Estimated by a model fitted to DFT

Pm-3m FeNi3(100) on Pbcn W2C(111) was studied in estimated r2SCAN+rVV10, where its ideal work of separation equals 4.6 J m⁻². the Ta2Se(001)/ZnWO4(010) interface was studied in estimated r2SCAN+rVV10 (remark: this method failed a lab check: work of separation), where its ideal work of separation equals 0.5 J m⁻². Within estimated r2SCAN+rVV10, the NbRh3(100)/PbF4(001) interface (remark: this method failed a lab check: work of separation) is found to have an ideal work of separation of 3.6 J m⁻². the Pd7Se4(010)/W2C(010) interface was studied in estimated r2SCAN+rVV10, where its ideal work of separation equals 3.6 J m⁻². the CaAg(010)/TeO2(100) interface was studied in estimated r2SCAN+rVV10 (remark: this method failed a lab check: work of separation), where its ideal work of separation equals 2.7 J m⁻². Within estimated r2SCAN+rVV10, the Nb5Si3(110)/Hf(10-11) interface is found to have an ideal work of separation of 4 J m⁻². the PrH2(110)/Nb3Ge(100) interface was studied in estimated r2SCAN+rVV10, where its ideal work of separation equals 2.2 J m⁻². Within estimated r2SCAN+rVV10, the Li2AgSb(100)/BAs(100) interface is found to have an ideal work of separation of 1.2 J m⁻². P63/mmc CuScO2(11-20) on P4/nmm PrOBr(001) was studied in estimated r2SCAN+rVV10, where its ideal work of separation equals 0.4 J m⁻². the Sc5Ge3(0001)/PbI2(0001) [4H polytype] interface was studied in estimated r2SCAN+rVV10 (remark: this method failed a lab check: work of separation), where its ideal work of separation equals 1.4 J m⁻². Within estimated r2SCAN+rVV10, R-3m KBiS2(10-14) on Pnma LaScO3(111) is found to have an ideal work of separation of 0.9 J m⁻². Within estimated r2SCAN+rVV10, the BaWO4(001) (scheelite type)/K(110) interface (remark: this method failed a lab check: a work of adhesion's change between two substrates) is found to have an ideal work of separation of 0.5 J m⁻². Within estimated r2SCAN+rVV10, the PdGe(111)/Re(10-11) interface is found to have an ideal work of separation of 3.9 J m⁻². Within estimated r2SCAN+rVV10, Im-3m Nb(110) on P-3m1 TiTe2(0001) is found to have an ideal work of separation of 1.9 J m⁻². Im-3m Nb(111) on P-4m2 Ga2AsP(001) [zincblende (100)] was studied in estimated r2SCAN+rVV10 (remark: this method failed a lab check: work of separation), where its ideal work of separation equals 3.7 J m⁻². Pm-3m ThTe(111) on Fm-3m LaTe(100) was studied in estimated r2SCAN+rVV10, where its ideal work of separation equals 1.2 J m⁻². the Ba3As14(010)/ScAlN2(110) [wurtzite (10-10)] interface was studied in estimated r2SCAN+rVV10, where its ideal work of separation equals 0.9 J m⁻². Within estimated r2SCAN+rVV10, the TaB2(10-12)/AlP(110) interface (remark: this method failed a lab check: work of separation) is found to have an ideal work of separation of 2.1 J m⁻². Within estimated r2SCAN+rVV10, Pm-3m LaMg(110) on Pm-3m TiRu(100) is found to have an ideal work of separation of 3.7 J m⁻². Pnma TcP3(100) on Pnma SrCaGe(100) was studied in estimated r2SCAN+rVV10, where its ideal work of separation equals 1.3 J m⁻². the GaN(10−10) (wurtzite type)/Sr(001) interface was studied in estimated r2SCAN+rVV10 (remark: this method failed its lab check), where its ideal work of separation equals 1.6 J m⁻². Within estimated r2SCAN+rVV10, the Ta5Si3(110)/CoGe(100) interface is found to have an ideal work of separation of 4.1 J m⁻². Within estimated r2SCAN+rVV10, the cubic GeTe(100)/SrS2(112) interface is found to have an ideal work of separation of 0.6 J m⁻². Within estimated r2SCAN+rVV10, the NbIr3(100)/Ba2PbO4(001) interface (remark: this method failed a lab check: work of separation) is found to have an ideal work of separation of 2.3 J m⁻².